Rough figures, taken from calculations and perturbed at random.

Note that the approximate hybrid DFT (HSE06) binding energy for B(Ga)^{0} + v(As)^{-1} ⇌ (B(Ga)-v(As))^{-1} (> 0 is attractive) for a complex of an As vacancy defect and B on the Ga site in zincblende GaAs (remark: the host may rearrange around B_Ga–v_As(-1); B_Ga–v_As can rearrange into a lower defect; v_As can rearrange into a lower defect) is about -0.57 eV.
The approximate hybrid DFT (HSE06) number for the binding energy for Fermi level in the middle of the gap (> 0 is attractive) of a complex of La on the Zr site and F on the O site in HfZrO4 (#7, ordered alloy) is -0.33 eV.
In the case of a complex of Sc on the Hf site and S on the O site in monoclinic HfO2 (#14) (remark: the host may rearrange around S_O–Sc_Hf(+7); S_O–Sc_Hf(+7) may not be converged; S_O(+8) may not be converged; a level of S_O–Sc_Hf may be missing), the binding energy for S(O)^{+8} + Sc(Hf)^{-1} ⇌ (S(O)-Sc(Hf))^{+7} (> 0 is attractive) from approximate DFT (r2SCAN) is 1.9 eV.
Approximate hybrid DFT (HSE06) predicts the binding energy for Ga(Zn)^{+1} + O(i)^{-2} ⇌ (Ga(Zn)-O(i))^{-1} (> 0 is attractive) for a complex of interstitial O and a Ga antisite on the Zn site in InGaZnO4 (#10, ordered alloy) to be about 1.19 eV.
Property: binding energy for v(Al)^{-3} + H(i)^{-1} ⇌ (v(Al)-H(i))^{-4} (> 0 is attractive); system: a complex of an interstitial H atom and an Al vacancy defect in alpha-Al2O3 (remark: the host may rearrange around v_Al–H_i(-4); v_Al–H_i(-4) may not be converged; v_Al can rearrange into a lower defect); approximate hybrid DFT (HSE06) value: about -0.7 eV.
Going by approximate DFT (r2SCAN), the binding energy for N(O)^{-1} + H(i)^{+1} ⇌ (N(O)-H(i))^{0} (> 0 is attractive) for a complex of an interstitial H atom and N on the O site in α-SnO should be about 0.5 eV.
Our approximate DFT (r2SCAN) estimate of the binding energy for Sr(Hf)^{0} + Ti(Hf)^{0} ⇌ (Sr(Hf)-Ti(Hf))^{0} (> 0 is attractive) for a complex of Ti on the Hf site and Sr on the Hf site in HfZrO4 (#7, ordered alloy) (remark: the host may rearrange around Sr_Hf–Ti_Hf(0)) is 0.64 eV.
Based on approximate hybrid DFT (HSE06), the binding energy for Mg(Si)^{0} + Sn(Si)^{0} ⇌ (Mg(Si)-Sn(Si))^{0} (> 0 is attractive) for a complex of Sn on the Si site and Mg on the Si site in α-quartz SiO2 (#154) (remark: the host may rearrange around Mg_Si–Sn_Si(0); the host may rearrange around Mg_Si(0)) is estimated at 1.56 eV.
For a complex of substitutional In and substitutional Bi in diamond cubic Si, the binding energy for Bi(Si)^{+1} + In(Si)^{-1} ⇌ (Bi(Si)-In(Si))^{0} (> 0 is attractive) expected from approximate DFT (r2SCAN) is 0.7 eV.
Evaluating the binding energy for Mg(Al)^{-1} + v(N)^{+3} ⇌ (Mg(Al)-v(N))^{+2} (> 0 is attractive) for Mg on Al's site next to a vacancy of N in wurtzite AlN (P63mc) with approximate PBE0 gives about 2.44 eV.
For a complex of a Zr vacancy defect and W on the Hf site in HfZrO4 (#7, ordered alloy) (remark: v_Zr can rearrange into a lower defect; a level of W_Hf–v_Zr may be missing), the binding energy for W(Hf)^{0} + v(Zr)^{-4} ⇌ (W(Hf)-v(Zr))^{-4} (> 0 is attractive) expected from approximate DFT (r2SCAN) is 0.59 eV.
The table lists the approximate hybrid DFT (HSE06) binding energy for Cd(Ga)^{-1} + Cd(Ga)^{-1} ⇌ (Cd(Ga)-Cd(Ga))^{-2} (> 0 is attractive) for a complex of Cd on the Ga site and Cd on the Ga site in zincblende GaP as -0.4 eV.
